# Predictions of a model fitted to DFT for materials that may not exist (not first-principles results)

## Mg$_{4}$Ni$_{2}$Ga (R$\bar{3}$m, #166)
ML-DFT (r2SCAN) results
interband ε2 (5 eV): 3.8

## Rh$_{2}$Ga$_{9}$ (P2$_{1}$/c, #14)
ML-DFT (r2SCAN) results
interband ε2 (5 eV): 9

## Mg$_{2}$AgAu$_{5}$ (Pbam, #55)
ML-DFT (r2SCAN) results
interband ε2 (5 eV): 4.0

## Mg$_{3}$MnIr$_{2}$ (Fd$\bar{3}$m, #227)
ML-DFT (r2SCAN) results
interband ε2 (5 eV): 5.9

## Ca$_{2}$AgGa$_{8}$ (P4/mmm, #123)
ML-DFT (r2SCAN) results
interband ε2 (5 eV): 4.5

## NpZrC2 (R-3m)
ML-DFT (r2SCAN) results
interband ε2 (5 eV): 10

## Y$_{7}$Mg$_{2}$Co$_{4}$PtRh (Imma, #74)
ML-DFT (r2SCAN) results
interband ε2 (5 eV): 7.1

## La2Ce2Y2Al24Pt9 (P4/nmm)
ML-DFT (r2SCAN) results
interband ε2 (5 eV): 9

## Sr$_{5}$Ag$_{2}$Bi$_{5}$ (C2/m, #12)
ML-r2SCAN+rVV10 results
interband ε2 (5 eV): 6.0

## Mg$_{6}$NiRu$_{2}$ (P$\bar{6}$2m, #189)
ML-DFT (r2SCAN) results
interband ε2 (5 eV): 4.5

## Ce21Y14NiSe43 (Fmm2)
ML-r2SCAN+rVV10 results
interband ε2 (5 eV): 7.9

## AgAu$_{4}$Ge (Amm2, #38)
ML-DFT (r2SCAN) results
interband ε2 (5 eV): 5.2

## LiHf$_{2}$Rh (Immm, #71)
ML-DFT (r2SCAN) results
interband ε2 (5 eV): 9

## Mn2SiGe (P4/mmm)
ML-DFT (r2SCAN) results
interband ε2 (5 eV): 12

## Zr$_{3}$AlCN (P$\bar{3}$m1, #164)
ML-DFT (r2SCAN) results
interband ε2 (5 eV): 8.0

## BaIrGe$_{3}$ (I4mm, #107)
ML-DFT (r2SCAN) results
interband ε2 (5 eV): 9